Estimates, from a fitted model

# ML-estimated E_g [eV]; ML-estimated melting point [kelvins]; ML-estimated relative permittivity; ML-estimated polycrystalline bulk modulus [GPa]
LiH₄Rh₄SeO₆F₃: 1.7, 1018, 9.2, 86
K2Cd3Ge2S8 (space group Aea2): 2.9, 1058, 9.3, 26.8
Al₂CuAgSe₄: 2.6, 1290, 8.1, 66
Ag₁.₈Cu₁.₂O₄ (space group P2₁/c): 1.0, 923, 14.0, 85
Al₀.₇₅Fe₁.₂₅O₃: 2.2, 1832, 15.3, 194
SrH1.88F0.12: 3.7, 1286, 9.6, 41.6
BaBiO₂Br: 3.5, 1325, 14.1, 40.0
Cs₀.₄K₀.₆ScSe₂O₆: 5.1, 1159, 9.1, 33.5
Pd₃MgS₂O₉: 2.4, 1063, 6.4, 46.5
Sr0.08Ca1.92MgSb2: 1.1, 1441, 16.7, 38.3
LiCoCeO₃: 2.0, 1722, 19.7, 119
FeSe0.23S0.77 (space group P4/nmm): 0.9, 1341, 15.6, 39.0
La₂Zr₃CaO₁₀: 5.1, 2374, 26.7, 157
ZnCu2Sn0.1Si0.9Te4 (space group I-4): 1.3, 1049, 12.3, 54
RbSiTmS₄: 3.5, 1373, 9.9, 28.5
VNi₃O₄F₃: 2.5, 1378, 7.4, 107
Cl2FeKO3Zn2: 2.9, 1089, 7.2, 34.3
CeHg3O5: 2.3, 1177, 15.9, 89
DyBS₃: 2.8, 1391, 13.4, 70
Tb₂YbPrSb₂O₁₁: 3.5, 2165, 16.6, 151
Sn0.06Ge0.94S: 1.5, 835, 22.2, 35.0
As₂Zn₃S₈: 2.4, 966, 9.5, 32.9
Cd₂SnSiN₄: 2.0, 1648, 11.6, 153
Mn₃In₈Te₃Pb₃Se₁₅: 1.3, 1089, 21.9, 35.1
Pb₂Ce₄O₉F₂: 2.7, 1848, 26.8, 125
CuBiSe₀.₃S₀.₇O: 1.0, 1215, 97, 86
K₂CuHgCl₆: 2.3, 656, 7.7, 20.7
ZnBiSbS₄: 1.5, 962, 38.9, 31.8
K₄MgAs₂: 1.1, 981, 8.9, 16.9
Li₄.₄₇Ga₀.₅₃TeO₆: 4.7, 1357, 10.8, 92
Sr₈.₀₀₇Ge₂.₀₄₃Bi₇.₅₅₁₅Sb₀.₃₉₇₅Se₂₄: 0.72, 1204, 53, 40.6
KHo₀.₀₃Ce₀.₉₇Se₄: 1.5, 1168, 11.6, 30.9